ML estimates for possibly hypothetical materials:

ML-r2SCAN predicts that crystalline Sb3Zr on amorphous Al2O3 (remark: a learned potential made the glass; this method failed a lab check) has an effective work function of 4.4 eV.
ML-r2SCAN gives a Ru3La/a-HfO2 gate stack, with 4.5 interfacial O atoms per nm² (remark: a learned potential made the glass; this method failed a lab check) an effective work function of 3.9 eV.
ML-r2SCAN predicts that Ir3Mo on amorphous HfSiO4 with 7 O/nm² between them (remark: a learned potential made the glass; this method failed a lab check) has an effective work function of 6.0 eV.
ML-r2SCAN gives a largely disordered Tl3Ir/a-ZrO2 gate stack (remark: a learned potential made the glass; this method failed a lab check) an effective work function of 3.9 eV.
ML-r2SCAN gives a HfAl/a-SiO2 gate stack (remark: a learned potential made the glass; this method failed a lab check) an effective work function of 3.9 eV.
ML-r2SCAN predicts that OsW on amorphous ZrO2 (remark: a learned potential made the glass; this method failed a lab check) has an effective work function of 4.2 eV.
ML-r2SCAN predicts that GaFe on amorphous HfO2 (remark: a learned potential made the glass; this method failed a lab check) has an effective work function of 3.9 eV.
ML-r2SCAN gives AuBa on amorphous SiO2 (remark: a learned potential made the glass; this method failed a lab check) an effective work function of 2.9 eV.
ML-r2SCAN predicts that crystalline CuIr on amorphous ZrO2 (remark: a learned potential made the glass; this method failed a lab check) has an effective work function of 4.8 eV.
ML-r2SCAN predicts that a crystalline Ti3Cd/a-ZrO2 gate stack (remark: a learned potential made the glass; this method failed a lab check) has an effective work function of 3.6 eV.
ML-r2SCAN gives a MgW/a-ZrO2 gate stack (remark: a learned potential made the glass; this method failed a lab check) an effective work function of 3.5 eV.
ML-r2SCAN predicts that a Zr3Si/a-Al2O3 gate stack, with 2 interfacial O atoms per nm² (remark: a learned potential made the glass; this method failed a lab check) has an effective work function of 3.7 eV.